Surrogate-model predictions

Calculations on substitutional Cl on the C site with substitutional Na on the Si site as its nearest neighbour in 3C-SiC with ML-estimated HSE06 (remark: shallow levels aren't counted) yield a thermodynamic +2/+1 level above the valence band of 0.29 eV.

With surrogate HSE06, we obtain for a complex of a Li_Be substitution and a N interstitial in wurtzite BeO (remark: shallow levels aren't counted) a ε(-1/-2) referenced to the valence band edge of 4.82 eV.

Calculations on Se on S's site next to interstitial H in 2H-WS2 with surrogate HSE06 (remark: shallow levels aren't counted) yield a ε(+1/-1) above the valence band maximum of 1.13 eV.

Calculations on Mo at a site normally held by Ga and one Te atom in place of a host O atom on neighbouring sites in monoclinic Ga2O3 with ML-estimated HSE06 (remark: shallow levels aren't counted) yield a +1/0 charge-state transition energy above the VBM of 3.1 eV.

With ML-predicted HSE06, we obtain for a single Sc atom replacing Mo next to Te on the S sublattice in 2H-MoS2 (P63/mmc) (remark: shallow levels aren't counted) a transition level above valence band (0/-1) of 0.24 eV.

With estimated HSE06, we obtain for Be on Zn's site next to Li on Zn's site in wurtzite ZnO (remark: shallow levels aren't counted) a thermodynamic 0/-1 level above the valence band of 0.62 eV.

Calculations on a vacancy left by a missing Al atom adjacent to the K interstitial in α-Al2O3 (R-3c) with surrogate HSE06 (remark: shallow levels aren't counted) yield a transition level for -1/-2 relative to the VBM of 1.71 eV.

Calculations on the nearest-neighbour configuration of substitutional Be on the Zn site and C at a site normally held by S in zinc-blende ZnS with ML-HSE06 (remark: shallow levels aren't counted) yield a ε(0/-1) referenced to the valence band edge of 1.18 eV.

Calculations on C substituting for Si paired with Fe at a Si site in zinc-blende SiGe (F-43m) (an ordered alloy) with ML-estimated HSE06 (remark: shallow levels aren't counted) yield a transition level above valence band (+1/0) of 0.02 eV.

With ML-estimated HSE06, we obtain for interstitial nitrogen beside a Co_i interstitial in m-HfO2 (remark: shallow levels aren't counted) a +3/+2 level relative to the VBM of 1.7 eV.

With surrogate HSE06, we obtain for a Cu interstitial paired with an O_i interstitial in monoclinic ZrO2 (P21/c) (remark: shallow levels aren't counted) a location of ε(+3/+2) above the valence band edge of 0.68 eV.

With ML-predicted HSE06, we obtain for Hf substituting for Cu next to Sb at a Cu site in cuprite Cu2O (remark: shallow levels aren't counted) a transition level above valence band (+2/+1) of 0.6 eV.